Surrogate-model predictions

ML-HSE06 predicts that substitutional Si on the W site paired with the Zn-on-W substitution at nearest-neighbour distance in tungstenite (WS2) [P63/mmc] (remark: shallow levels aren't counted) has a transition level above valence band (0/-1) of 0.34 eV.

estimated HSE06 gives a complex of P on the Hf site and Te at an O site in o-HfO2 [Pca21] (remark: shallow levels aren't counted) a depth of the +5/+3 level below the CBM of 4.9 eV.

surrogate r2SCAN predicts that migration of the vanadium interstitial in rhombohedral yttrium oxide fluoride (2+ charge state) has a migration barrier of 1.9 eV.

estimated HSE06 gives a nickel interstitial beside a nitrogen atom occupying an oxygen site in hafnon (HfSiO4) (remark: shallow levels aren't counted) a transition level above valence band (+7/+3) of 0.19 eV.

surrogate HSE06 gives the 1NN complex of the Li_i defect with Mo on the Al sublattice in theta-Al2O3 [C2/m] a binding energy (positive if they attract) (between neutral defects) of 1.88 eV.

estimated HSE06 gives substitutional Hf on the Sn site next to the N-on-O substitution in rutile SnO2 (remark: shallow levels aren't counted) a transition level below conduction band (0/-1) of 0.42 eV.

ML-predicted r2SCAN gives Mn migration by the interstitial mechanism in SiC [F-43m] (3C, charge +3) a migration barrier of 2.95 eV.

estimated HSE06 predicts that a complex of substitutional Be on the B sublattice and a Mn atom occupying a B site in h-BN [P63/mmc] (remark: shallow levels aren't counted) has an energy of the +1/0 transition below the conduction band bottom of 4.14 eV.

ML-predicted r2SCAN predicts that Zr hopping via vacancies in TiSi2 [Fddd] (C54, on Si's site, paired with a vacancy of Si) has a migration barrier of 1.74 eV.

ML-HSE06 gives a single C atom replacing O as a nearest neighbour of a single W atom replacing Ge in α-quartz GeO2 a binding energy (positive if they attract) (Fermi level at the host's own trapped hole's level) of -2.24 eV.

ML-estimated r2SCAN predicts that vacancy-assisted I on O sites (with V_O) with charge +1 in Y2O3 [Ia-3] (bixbyite) has a migration energy of 2.51 eV.

estimated r2SCAN gives vacancy-assisted La on Ga sites (with V_Ga) [-1] in GaSb (zinc-blende) a rate-limiting migration barrier of 1.96 eV.

ML-estimated HSE06 gives C in place of one O atom paired with Fe in place of one Ga atom in β-Ga2O3 [C2/m] (remark: shallow levels aren't counted) a distance of the +4/+3 level below the conduction band of 2.52 eV.

estimated HSE06 gives Ag on In's site next to Si on In's site in zinc-blende InP a binding energy for Ag_In(-2) + Si_In(+1) → Ag_In–Si_In(-1) of 0.64 eV.

ML-predicted HSE06 gives a complex of F on the O site and an extra, interstitial O atom in monoclinic ZrO2 a binding energy (positive if they attract) (between neutral defects) of 2.69 eV.

surrogate r²SCAN gives vanadium migration by the interstitial mechanism in SiO2 [P3221] (α-quartz, charge 0) a migration barrier of 0.88 eV.

ML-estimated HSE06 predicts that Y migration by the vacancy mechanism in BeO [P63mc] (wurtzite, on Be's site, paired with a vacancy of Be, charge -1) has a migration barrier of 2.43 eV.

ML-predicted HSE06 gives an extra O atom between lattice sites with Te on the O sublattice as its nearest neighbour in bixbyite In2O3 [Ia-3] a charge-conserving binding energy for Te_O(+2) + O_i(0) → Te_O–O_i(+2) of 1.71 eV.

surrogate HSE06 predicts that the nearest-neighbour pair of one Be atom in an interstitial position and the Be_i defect in wurtzite AlN has a binding energy of the complex formed via Be_i(+2) + Be_i(+2) → Be_i–Be_i(+4) of -1.71 eV.

surrogate r2SCAN gives Fe interstitial in charge state +1 in ZnO (wurtzite) a migration barrier of 0.46 eV.

ML-HSE06 predicts that Te occupying one Ge site directly beside a single As atom replacing Ge in Ge-I (remark: shallow levels aren't counted) has a transition level above valence band (+2/+1) of 0.21 eV.

estimated r2SCAN gives interstitial Mn with charge 0 in Sc2O3 (bixbyite) an activation energy for migration of 0.81 eV.

ML-estimated HSE06 predicts that P on the Ga sublattice with Sn at a site normally held by Ga as its nearest neighbour in wurtzite GaN has a binding energy (positive if they attract) (P_Ga(0) + Sn_Ga(+1) → P_Ga–Sn_Ga(+1)) of 0.45 eV.

ML-predicted HSE06 predicts that Sr at a site normally held by B next to Mg at a site normally held by B in cubic BAs (remark: shallow levels aren't counted) has a position of the +1/0 level above the VBM of 0.09 eV.

surrogate HSE06 predicts that Ga on C's site next to N on C's site in diamond (remark: shallow levels aren't counted) has a transition level above valence band (0/-1) of 4.8 eV.

ML-predicted HSE06 predicts that the nearest-neighbour configuration of the Pd-on-Si substitution and Be at a site normally held by Si in diamond cubic Si [Fd-3m] has a neutral binding energy of 2.36 eV.

estimated r2SCAN predicts that Cu_Al with a neighbouring V_Al in the -5 charge state in zinc-blende AlAs has a migration enthalpy of 1.75 eV.

ML-predicted HSE06 predicts that a single S atom replacing Si in the first coordination shell of a vacancy on the Ge sublattice in zinc-blende SiGe (an ordered alloy) has a binding energy, neutral complex from neutral partners of 2.64 eV.

estimated HSE06 gives the Ni_Ti-Mn_i pair in rutile (TiO2) (remark: shallow levels aren't counted) a transition level above valence band (+2/+1) of 1.31 eV.

estimated HSE06 gives diffusing Pd interstitials in the +1 charge state in ZnS [F-43m] (zinc-blende) a migration barrier of 0.32 eV.

surrogate HSE06 gives N replacing an As atom next to Zr substituting for Ga in zinc-blende GaAs [F-43m] a binding energy for all-neutral constituents of 0.43 eV.

surrogate HSE06 gives interstitially diffusing Lu in the +3 charge state in MgO (rock-salt) a migration barrier of 3.37 eV.